Estimated by a model fitted to DFT

surrogate r²SCAN+rVV10 predicts that cubic YPd3(111) deposited on hexagonal MoN(11-20) has a work of separation of 3.48 J m-2.
surrogate r²SCAN+rVV10 predicts that P63/mmc Dy(10-11) on P63/mmc Ti3Al(10-10) has a work of separation of 2.91 J m-2.